crystal & symmetry & system & theory & remark & result \\
\hline
MgHf2WC4 & R3m & - & ML-DFT-r2SCAN & - & E$_{f}$ -0.4 eV per atom \\
glassy Co$_{49}$Mo$_{27}$Ta$_{24}$ & - & - & ML-DFT-r2SCAN & a learned potential made the glass & formation energy 0.1 eV per atom \\
Au$_{4}$Na$_{4}$Nd$_{3}$(121) & Immm, orthorhombic & - & an ML model of the study of adsorption in HSE06 (starting from r2SCAN's structures) & - & E$_{ads}$ of OH (HSE06) -1.9 eV \\
Ca4Ta2O9 & P21/c & V on Ta's site, in the growth that favours it most & ML-r2SCAN with HSE06 band edges & further charges may be stable & formation energy with the Fermi level at midgap 0.9 eV \\
Ca8Zn21Fe3Ge2Pd3 & P4/nmm & - & ML-DFT-r2SCAN & - & estimated electronic band gap 0.0 eV \\
RbAg3Se2 & C2/m & - & ML-DFT-HSE06 & - & estimated electronic band gap 0.8 eV \\
Mg$_{2}$Se$_{12}$Sn$_{5}$ & P2/m, monoclinic & Sn vacancy hopping, ion charge: 1, path: the easiest & ML-HSE06 on a learned potential's paths & - & migration energy ΔE$_{m}$ 1.0 eV \\
ordered Ba$_{0.5}$Ca$_{0.5}$O & P$\bar{4}$m2, tetragonal & evaluated at temperature T = 300 K & ML-DFT-r2SCAN & - & monoisotopic lattice thermal conductivity 7 W m⁻¹ K⁻¹ \\
CaI$_{2}$ (2L) & - & - & ML-r2SCAN+rVV10 & this method failed a lab check & work of separation W$_{sep}$ 0.16 J/m² \\
CuMoRh$_{2}$ & I4/mmm, tetragonal & - & ML-DFT-r2SCAN & - & G-modulus 103 GPa \\
WB$_{2}$ on top of Ga$_{2}$AsP(001) & - & - & ML-r2SCAN with HSE06 band edges & this method failed a lab check & n-type Schottky barrier height 0.9 eV \\
Sr2Ca5Sn3N2 & Cmmm & - & ML-DFT-HSE06 & - & estimated electronic band gap 0.0 eV \\
AlBrITe$_{2}$Tl & P3m1, trigonal & - & ML-r2SCAN+rVV10 & - & G-modulus 8 GPa \\
Sr6Y2Sc4O15 & C2 & - & ML-DFT-r2SCAN & without LO-TO splitting & highest-frequency Γ mode without LO–TO splitting 663 1/cm \\
BaMn$_{2}$O$_{8}$P$_{2}$ & R$\bar{3}$, rhombohedral & - & ML-r2SCAN+U & - & bulk elastic modulus 79 GPa \\
KTaO$_{3}$/Sr$_{0.5}$Ba$_{0.5}$ZrO$_{3}$ (substrate: SrZr$_{0.5}$Sn$_{0.5}$O$_{3}$(001)) & - & - & an ML model of a dielectric-dependent hybrid with spin–orbit coupling & this method failed a lab check & valence band offset of KTaO$_{3}$ with respect to Ba$_{0.5}$Sr$_{0.5}$ZrO$_{3}$ 0.4 eV \\
amorphous Hf63Na27Al10 oxide & - & - & ML-r2SCAN with HSE06's shift & a learned potential made the glass; this method failed a lab check & estimated band gap energy by the Tauc method 5.6 eV \\
ordered LaSb$_{0.5}$P$_{0.5}$ & P4/mmm, tetragonal & - & ML-r2SCAN+rVV10 & - & estimated electronic band gap 0.0 eV \\
Br$_{6}$K$_{4}$Sr & R$\bar{3}$c, rhombohedral & - & ML-r2SCAN+rVV10 & - & bulk elastic modulus 16 GPa \\
AlBe$_{8}$Hf$_{16}$Sn$_{7}$(114) & I$\bar{4}$, tetragonal & - & ML-DFT-r2SCAN & - & surface energy σ 1.8 J/m² \\
As$_{10}$Ge$_{12}$Te$_{78}$ glass & - & - & an ML model of a learned potential & - & dens. 5.5 g/cm^3 \\
AsSc$_{6}$Y$_{2}$ & P$\bar{6}$2m, hexagonal & - & ML-DFT-r2SCAN & - & intraband plasma frequency 1.6 eV \\
Na13I17 & Pbca & - & ML-r2SCAN+D4 & without LO-TO splitting & highest-frequency Γ mode without LO–TO splitting 185 1/cm \\
NiPtF6 & R-3 & - & ML-DFT-r2SCAN & - & ε$_{inf}$ 3.2 \\
As$_{29}$In$_{6}$Se$_{65}$ glass & - & - & ML-r2SCAN with HSE06's shift & a learned potential made the glass; this method failed a lab check & estimated band gap energy by the Tauc method 1.5 eV \\
NaF(110) with a Cu(001) overlayer & - & - & ML-r2SCAN+rVV10 & this method failed a lab check & W$_{sep}$ 0.6 J/m² \\
Zn0.1875Mg0.8125Se/AlAs on InP(001) & - & - & ML-HSE06 with spin–orbit coupling & this method failed a lab check & valence band offset of Zn$_{0.1875}$Mg$_{0.8125}$Se with respect to AlAs -1.4 eV \\
C2CoNa2O6 & #148 & Na vacancy, in the growth environment that most promotes this defect & ML-r2SCAN with HSE06 band edges & further charges may be stable & formation energy with the Fermi level at midgap 0.0 eV \\
Sn9Pd7Rh2 & P42/mnm & - & ML-DFT-r2SCAN & - & E$_{f}$ -0.4 eV per atom \\
BaSr$_{2}$Zn & P4/mmm, tetragonal & Zn interstitial migration, path: the easiest & ML-r2SCAN on a learned potential's paths & - & migration energy ΔE$_{m}$ 0.3 eV \\
RhIr3Si8 & C2/m & - & ML-DFT-r2SCAN & - & average linear thermal expansion coefficient at 300 K 7 ppm/°C \\
CdCsS$_{3}$Tl & Cc, monoclinic & temperature: 300 & ML-r2SCAN+rVV10 & - & isotope-pure κ$_{ph}$ at T = 300 K, averaged over directions (BTE, r2SCAN) 0.5 W m⁻¹ K⁻¹ \\